Properties predicted by machine learning for materials that may not exist (not first-principles results):

compound  space group  functional  result
trigonal Y2ZrS2  P-3m1  ML-r2SCAN+rVV10  average volume per atom 22.3 Å^3/atom
monoclinic K2Cd2TeO6  C2/m  ML-DFT (r2SCAN)  specific heat capacity at constant volume cV (T = 298 K) 0.432 J/(g K)
tetragonal TiNb9  P4/mmm  ML-DFT (r2SCAN)  R at λ = 633 nm 55.6 %
triclinic Nb2TlAg2As5O20  P-1  ML-DFT (r2SCAN)  hole effective mass along c 11.2 mₑ